Surrogate-model predictions

At the estimated HSE level, In on P's site next to Nb on In's site in zinc-blende InP (F-43m) shows a binding energy (positive if they attract) (In_P(0) + Nb_In(+2) → In_P–Nb_In(+2)) of 0.79 eV.
At the ML-predicted HSE level, a nearest-neighbor As_O–Li_Zr pair in monoclinic zirconia shows a binding energy (positive if they attract) (As_O(+3) + Li_Zr(-3) → As_O–Li_Zr(0)) of 3.9 eV.
According to ML-estimated HSE, interstitial Cu next to interstitial N in alpha-Al2O3 (R-3c) has a binding energy (positive if they attract) (Cu_i(-1) + N_i(-1) → Cu_i–N_i(-2)) of 0.5 eV.
At the estimated HSE level, a nearest-neighbor B_In–Sn_Ga pair in IGZO (P2/m, No. 10) (an ordered alloy) shows a binding energy (positive if they attract) (between neutral defects) of 0.24 eV.
According to ML-predicted HSE, a nearest-neighbor I_As–v_B pair in cubic boron arsenide has a binding energy (positive if they attract) (I_As(+2) + v_B(-3) → I_As–v_B(-1)) of 3.91 eV.
According to ML-predicted HSE, a nearest-neighbor Ba_In–Be_In pair in c-indium oxide has a binding energy (positive if they attract) (Fermi level at the host's own trapped hole's level) of 1.24 eV.
According to ML-predicted HSE, a vacancy of O next to interstitial vanadium (V, which isn't a vacancy) in α-quartz SiO2 (P3221) has a binding energy (positive if they attract) (v_O(0) + vanadium_i(0) → v_O–vanadium_i(0)) of 1.23 eV.
At the ML-predicted HSE level, a nearest-neighbor Br_N–v_B pair in c-boron nitride shows a binding energy (positive if they attract) (Br_N(+2) + v_B(-3) → Br_N–v_B(-1)) of 5.9 eV.
At the surrogate HSE level, a nearest-neighbor Ge_Si–Clᵢ pair in silicon-I shows a binding energy (positive if they attract) (Ge_Si(0) + Cl_i(+1) → Ge_Si–Cl_i(+1)) of -0.05 eV.
According to ML-predicted HSE, a nearest-neighbor Si_Al–Oᵢ pair in w-aluminum nitride has a binding energy (positive if they attract) (Fermi level at the conduction band's bottom) of 1 eV.
At the ML-HSE level, a nearest-neighbor Al_Sc–Nb_Sc pair in cubic scandium oxide shows a binding energy (positive if they attract) (Al_Sc(0) + Nb_Sc(-1) → Al_Sc–Nb_Sc(-1)) of 0.22 eV.
At the ML-predicted HSE level, a nearest-neighbor Ni_Hf–v_Si pair in zircon-type hafnium silicate shows a binding energy (positive if they attract) (Ni_Hf(-2) + v_Si(0) → Ni_Hf–v_Si(-2)) of 0.96 eV.